Surrogate-model predictions

According to estimated HSE06, the (Ta_Mo + In_Mo) complex in 2H-MoS2 [P6_3/mmc, no. 194] has an Eb (neutral pair from neutral constituents, energy cost of separating the pair) of -0.13 eV.
According to ML-predicted r2SCAN, migration of the I interstitial in orthorhombic Si2N2O (q = +1) has a migration barrier of 0.75 eV.
According to ML-HSE06, the (Zn_Si + N_O) complex in alpha-quartz SiO2 has an Eb (EF at the CBM, energy cost of separating the pair) of -1.99 eV.
According to estimated HSE06, the (Si_Sn + Fe_Sn) complex in rutile SnO2 has an Eb ((Fe_Sn-Si_Sn) (q = +2) from Fe_Sn (q = +1) + Si_Sn (q = +1), energy cost of separating the pair) of 0.24 eV.
According to ML-predicted HSE06, the (Re_Hf + C_Hf) complex in HfO2 [Pca2_1, no. 29] has an Eb ((C_Hf-Re_Hf) (q = +4) from C_Hf (q = +1) + Re_Hf (q = +3), energy cost of separating the pair) of 0.54 eV.
At the ML-predicted HSE06 level, the (Sc_Ga + Nb_Ga) complex in zinc-blende GaAs (remark: shallow levels aren't counted) shows a charge-state transition level (2+/1+) referenced to the VBM of 0.4 eV.
According to ML-estimated HSE06, the (Li_Zn + Ca_Ga) complex in ZnGaInO4 [P2/m, no. 10] (long-range-ordered alloy) has an Eb ((Ca_Ga-Li_Zn) (q = 0) from Ca_Ga (q = 0) + Li_Zn (q = 0), energy cost of separating the pair) of 0.47 eV.
According to ML-predicted HSE06, the (Na_i + La_Zr) complex in zircon (ZrSiO4) (remark: shallow levels aren't counted) has a charge-state transition level (1+/0) under the CBM of 6.22 eV.
At the ML-HSE06 level, the (Ni_i + Be_Al) complex in alpha-Al2O3 [R-3c, no. 167] (remark: shallow levels aren't counted) shows a charge-state transition level (0/1−) referenced to the VBM of 4.97 eV.
At the ML-HSE06 level, Ge migration by the interstitial mechanism in WS2 [P63/mmc] (bulk 2H, charge 0) shows a migration barrier of 1.1 eV.
According to ML-predicted HSE06, the (K_i + Cd_Si) complex in β-Si3N4 has an Eb ((Cd_Si-K_i) (q = 0) from Cd_Si (q = -1) + K_i (q = +1), energy cost of separating the pair) of 1.03 eV.
According to ML-predicted HSE06, the (Ga_Be + F_O) complex in wurtzite BeO [P6_3mc, no. 186] has an Eb ((F_O-Ga_Be) (q = -2) from F_O (q = -1) + Ga_Be (q = -1), energy cost of separating the pair) of 2.61 eV.
According to estimated HSE06, Mo on Zn's site next to O on Zn's site in wurtzite ZnO [P63mc] (remark: shallow levels aren't counted) has a charge-state transition level (2+/1+) referenced to the VBM of 1.3 eV.
At the ML-predicted HSE06 level, the (Li_i + v_Si) complex in zinc-blende SiC shows an Eb ((v_Si-Li_i) (q = -1) from v_Si (q = -1) + Li_i (q = +1) + e⁻, energy cost of separating the pair) of 2.44 eV.
According to ML-HSE06, the (Zn_Al + Y_Al) complex in wurtzite AlN has an Eb (EF at midgap, energy cost of separating the pair) of 0.05 eV.
According to surrogate HSE06, the (Cl_i + v_O) complex in quartz-type GeO2 has an Eb ((v_O-Cl_i) (q = 0) from v_O (q = 0) + Cl_i (q = 0), energy cost of separating the pair) of 1.38 eV.
According to ML-HSE06, the (N_i + Cl_i) complex in C-type Sc2O3 has an Eb ((Cl_i-N_i) (q = +2) from Cl_i (q = +1) + N_i (q = +1), energy cost of separating the pair) of 0.66 eV.
At the surrogate HSE06 level, the (K_i + Pd_Si) complex in c-Si shows an Eb (EF at the VBM, energy cost of separating the pair) of -0.12 eV.
At the estimated HSE06 level, Co migration by the interstitial mechanism in ZnS [F-43m] (zinc-blende, charge +3) shows a migration barrier of 1.01 eV.
At the surrogate HSE06 level, the (Ga_La + B_La) complex in hexagonal La2O3 [P-3m1, no. 164] shows an Eb ((B_La-Ga_La) (q = -2) from B_La (q = 0) + Ga_La (q = -2), energy cost of separating the pair) of 0.61 eV.
At the ML-estimated HSE06 level, the (Cu_i + Mo_Ga) complex in β-Ga2O3 (remark: shallow levels aren't counted) shows a charge-state transition level (1+/1−) referenced to the VBM of 4.07 eV.
According to surrogate r2SCAN, migration of the As interstitial in tetragonal TiSrO3 (q = +5) has a migration barrier of 1.81 eV.
According to surrogate r2SCAN, migration of the C interstitial in diamond-cubic Ge (q = -2) has a migration barrier of 0.64 eV.
According to surrogate HSE06, the (Hf_Sn + Cd_Sn) complex in alpha-SnO (remark: shallow levels aren't counted) has a charge-state transition level (0/2−) referenced to the VBM of 0.43 eV.
According to estimated HSE06, As on Zr's site next to Be on Zr's site in monoclinic ZrO2 [P21/c] has an Eb ((As_Zr-Be_Zr) (q = -5) from As_Zr (q = -3) + Be_Zr (q = -2), energy cost of separating the pair) of -0.4 eV.
At the ML-predicted HSE06 level, the (Ni_i + K_i) complex in Cu2O [Pn-3m, no. 224] shows an Eb (EF at the VBM, energy cost of separating the pair) of -0.63 eV.
At the surrogate HSE06 level, Fe migration by the interstitial mechanism in YOF [R-3m] (rhombohedral, charge +3) shows a migration barrier of 2.25 eV.
At the ML-estimated r2SCAN level, Sr migration by the interstitial mechanism in Y3Al5O12 [Ia-3d] (garnet, charge +2) shows a migration barrier of 1.14 eV.
According to ML-predicted r2SCAN, Pt migration by the vacancy mechanism in ZrN [Fm-3m] (rock-salt, on N's site, paired with a vacancy of N) has a migration barrier of 3.74 eV.
At the ML-HSE06 level, the (Sn_In + Be_In) complex in bixbyite In2O3 shows an Eb ((Be_In-Sn_In) (q = 0) from Be_In (q = -1) + Sn_In (q = +1), energy cost of separating the pair) of 0.43 eV.
At the ML-estimated HSE06 level, Ge on Ga's site next to Lu on Ga's site in wurtzite GaN [P63mc] shows an Eb ((Ge_Ga-Lu_Ga) (q = +1) from Ge_Ga (q = +1) + Lu_Ga (q = 0), energy cost of separating the pair) of 0.04 eV.
According to estimated HSE06, the (O_N + La_B) complex in h-BN [P6_3/mmc, no. 194] has an Eb (neutral pair from neutral constituents, energy cost of separating the pair) of 3.26 eV.